ML estimates for known or invented materials (not first-principles results).

Compound  Method  Remark  Young's modulus E [GPa]
non-crystalline GeSiPSe (atomic ratio Ge:Si:P:Se = 50:11:31:8)  ML-r²SCAN+rVV10  a learned potential made the glass  68
non-crystalline In–La–Ga–O (23.2 at.% In, 12.8 at.% La, 4 at.% Ga and 60 at.% O)  ML-r²SCAN+rVV10  a learned potential made the glass  93
amorphous Ti39Si26Sc23Zr12 oxide  ML-r²SCAN+rVV10  a learned potential made the glass  107
non-crystalline Si–Ge–B–O (24 at.% Si, 6.8 at.% Ge, 3 at.% B and 66.2 at.% O)  ML-r²SCAN+rVV10  a learned potential made the glass  57
amorphous Ti72Pb22Ba6 oxide  ML-r²SCAN+rVV10  a learned potential made the glass  80
amorphous La60N21Hf19 oxide  ML-r²SCAN+rVV10  a learned potential made the glass  86
non-crystalline GaSeS (atomic ratio Ga:Se:S = 14:49:37)  ML-r²SCAN+rVV10  a learned potential made the glass  15.8
non-crystalline InTeSe (atomic ratio In:Te:Se = 15:42:43)  ML-r²SCAN+rVV10  a learned potential made the glass  21.7
amorphous Ge87Zn10Mg3 oxide  ML-r²SCAN+rVV10  a learned potential made the glass  48.7
amorphous Si45Hf32La23 oxide  ML-r²SCAN+rVV10  a learned potential made the glass  87
non-crystalline LaAsSe (atomic ratio La:As:Se = 26:23:51)  ML-r²SCAN+rVV10  a learned potential made the glass  35.6
amorphous Fe62Cu30C8  ML-r2SCAN  a learned potential made the glass; the modulus is about 15% above a fully relaxed glass's  128
non-crystalline GeAsTe (atomic ratio Ge:As:Te = 11:9:80)  ML-r²SCAN+rVV10  a learned potential made the glass  19.0
non-crystalline BC (atomic ratio B:C = 58:42, 1.868 g/cm3)  ML-r²SCAN+rVV10  a learned potential made the glass  196
amorphous Zr45Al30Sr25 oxide  ML-r²SCAN+rVV10  a learned potential made the glass  103
non-crystalline GeSbTeSe (atomic ratio Ge:Sb:Te:Se = 9:60:15:16)  ML-r²SCAN+rVV10  a learned potential made the glass  27.7
non-crystalline SeS (atomic ratio Se:S = 66:34)  ML-r²SCAN+rVV10  a learned potential made the glass  10.6
amorphous Si53Ni31Ge16 oxide  ML-r²SCAN+rVV10  a learned potential made the glass  65
amorphous Zr58Zn29Bi13 oxide  ML-r²SCAN+rVV10  a learned potential made the glass  110
non-crystalline Sn–Ge–W–O (13.2 at.% Sn, 12.2 at.% Ge, 6 at.% W and 68.7 at.% O)  ML-r²SCAN+rVV10  a learned potential made the glass  69
non-crystalline Al–Ta–O (30.6 at.% Al, 6.7 at.% Ta and 62.7 at.% O)  ML-r²SCAN+rVV10  a learned potential made the glass  148
amorphous Al91Ba9 oxide  ML-r²SCAN+rVV10  a learned potential made the glass  129
non-crystalline Zr–Si–O (28.7 at.% Zr, 4.7 at.% Si and 66.7 at.% O)  ML-r²SCAN+rVV10  a learned potential made the glass  129
amorphous Hf93C7 oxide  ML-r²SCAN+rVV10  a learned potential made the glass  147
a-YAlWZr (atomic ratio Y:Al:W:Zr = 70:11:10:9)  ML-r2SCAN  a learned potential made the glass; the modulus is about 15% above a fully relaxed glass's  47.0
non-crystalline Al–Ca–O–N (39.3 at.% Al, 4.4 at.% Ca, 42.2 at.% O and 14.1 at.% N)  ML-r²SCAN+rVV10  a learned potential made the glass  160
non-crystalline GeTeSe (atomic ratio Ge:Te:Se = 23:22:55)  ML-r²SCAN+rVV10  a learned potential made the glass  15.1
a-FeTaSiP (atomic ratio Fe:Ta:Si:P = 60:8:13:19)  ML-r2SCAN  a learned potential made the glass; the modulus is about 15% above a fully relaxed glass's  160
amorphous Hf83Al9Zr8 oxide  ML-r²SCAN+rVV10  a learned potential made the glass  152
a-NiFeLaZr (atomic ratio Ni:Fe:La:Zr = 70:15:10:5)  ML-r2SCAN  a learned potential made the glass; the modulus is about 15% above a fully relaxed glass's  96
non-crystalline Sc–Hf–Si–Sr–O–N (18.2 at.% Sc, 16.1 at.% Hf, 4.7 at.% Si, 3.4 at.% Sr, 28.8 at.% O and 28.8 at.% N)  ML-r²SCAN+rVV10  a learned potential made the glass  138
a-WScNiB (atomic ratio W:Sc:Ni:B = 48:22:21:9)  ML-r2SCAN  a learned potential made the glass; the modulus is about 15% above a fully relaxed glass's  136